Predictions of a model fitted to DFT for materials that may not exist (not calculations):

a-Mg$_{55.1}$O$_{24.7}$N$_{20.2}$ / ML-r²SCAN (remark: a learned potential made the glass) / static dielectric constant 11.5
a-Hf$_{21.4}$Ta$_{6.9}$La$_{4.6}$O$_{67.1}$ / ML-r²SCAN (remark: a learned potential made the glass) / static dielectric constant 20.1
amorphous Sn32S68 / ML-r²SCAN (remark: a learned potential made the glass) / static dielectric constant 13.5
amorphous Al67H18Co15 at 2.417 g/cm³ / ML-r²SCAN (remark: a learned potential made the glass) / static dielectric constant 16.0
amorphous Sb28Zr36Se36 / ML-r²SCAN (remark: a learned potential made the glass) / static dielectric constant 24.3
a-InAsS (atomic ratio In:As:S = 26:22:52) / ML-r²SCAN (remark: a learned potential made the glass) / static dielectric constant 15.3
amorphous Si71Mo29 oxynitride with 40% N / ML-r²SCAN (remark: a learned potential made the glass) / static dielectric constant 9.0
a-GeTeS (atomic ratio Ge:Te:S = 7:59:34) / ML-r²SCAN (remark: a learned potential made the glass) / static dielectric constant 24.4
amorphous Ge62P23C10N5 at 2.080 g/cm³ / ML-r²SCAN (remark: a learned potential made the glass) / static dielectric constant 20.3
a-Sr$_{14.3}$Si$_{10.5}$B$_{10.5}$Ca$_{6.7}$O$_{57.9}$ / ML-r²SCAN (remark: a learned potential made the glass) / static dielectric constant 9.0
a-Sn$_{19.5}$Zn$_{10.3}$Si$_{7}$O$_{63.2}$ / ML-r²SCAN (remark: a learned potential made the glass) / static dielectric constant 12.3
amorphous Si69N31 at 2.651 g/cm³ / ML-r²SCAN (remark: a learned potential made the glass) / static dielectric constant 14.6
a-Ga$_{16.2}$Sn$_{12}$In$_{9.4}$O$_{62.4}$ / ML-r²SCAN (remark: a learned potential made the glass) / static dielectric constant 13.9
a-LaGaSiSe (atomic ratio La:Ga:Si:Se = 18:14:35:33) / ML-r²SCAN (remark: a learned potential made the glass) / static dielectric constant 18.0
amorphous B34H31Ti22N13 at 1.783 g/cm³ / ML-r²SCAN (remark: a learned potential made the glass) / static dielectric constant 12.4
a-Ga$_{16.6}$Si$_{13.4}$Ge$_{3.2}$Sn$_{2.9}$O$_{63.9}$ / ML-r²SCAN (remark: a learned potential made the glass) / static dielectric constant 7.6
a-Si$_{18.9}$Ti$_{6}$Y$_{6}$Al$_{4.2}$O$_{65}$ / ML-r²SCAN (remark: a learned potential made the glass) / static dielectric constant 8.4
amorphous Al52Ta23Ti17Si8 oxide / ML-r²SCAN (remark: a learned potential made the glass) / static dielectric constant 12.3
a-Bi$_{21}$P$_{9.4}$Al$_{5.8}$O$_{63.8}$ / ML-r²SCAN (remark: a learned potential made the glass) / static dielectric constant 17.7
a-Zr$_{21.6}$Al$_{11}$La$_{6.7}$O$_{42.5}$N$_{18.2}$ / ML-r²SCAN (remark: a learned potential made the glass) / static dielectric constant 22.2
a-In$_{31.9}$Si$_{4.4}$Zn$_{3.6}$O$_{60.2}$ / ML-r²SCAN (remark: a learned potential made the glass) / static dielectric constant 14.7
a-Zr$_{24.3}$Sr$_{6.2}$Ta$_{4.2}$O$_{65.3}$ / ML-r²SCAN (remark: a learned potential made the glass) / static dielectric constant 20.8
amorphous Si32Sb18Ge7Se43 / ML-r²SCAN (remark: a learned potential made the glass) / static dielectric constant 11.7
a-YAsSe (atomic ratio Y:As:Se = 26:8:66) / ML-r²SCAN (remark: a learned potential made the glass) / static dielectric constant 17.9
amorphous Hf45Al35Zr15Nb5 oxide / ML-r²SCAN (remark: a learned potential made the glass) / static dielectric constant 16.7
amorphous Ti67Ga28Ge5 oxide / ML-r²SCAN (remark: a learned potential made the glass) / static dielectric constant 22.0
a-Ti$_{21.5}$Ba$_{15.4}$Si$_{1.5}$O$_{61.5}$ / ML-r²SCAN (remark: a learned potential made the glass) / static dielectric constant 16.7
amorphous As33Ge25Te42 / ML-r²SCAN (remark: a learned potential made the glass) / static dielectric constant 21.3
a-P$_{29.1}$La$_{4.3}$O$_{41.3}$N$_{25.3}$ / ML-r²SCAN (remark: a learned potential made the glass) / static dielectric constant 7.9
a-SnGeS (atomic ratio Sn:Ge:S = 11:52:37) / ML-r²SCAN (remark: a learned potential made the glass) / static dielectric constant 25.9
a-Ge$_{27.6}$Bi$_{4.8}$Ti$_{1.7}$O$_{65.9}$ / ML-r²SCAN (remark: a learned potential made the glass) / static dielectric constant 7.8
amorphous As14Si12Te49Se25 / ML-r²SCAN (remark: a learned potential made the glass) / static dielectric constant 16.3